Learned estimates of DFT results for possibly hypothetical materials (not first-principles results)

formula	space group	case	method	remark	result
PbAu₂O₄	I4₁/a	point defect Hᵢ	an ML model of the study of a defect (r2SCAN, against HSE06's band edges)	further charges may be stable	E_f(defect) at EF = (EV + EC)/2 for the most favorable chemical potentials 0.84 eV
AgNiSbS₃	P2₁2₁2₁	point defect N_S, at the chemical potential limit most favorable to the defect	ML-r2SCAN with HSE06 band edges	further charges may be stable	defect formation enthalpy with the Fermi energy at midgap 2.88 eV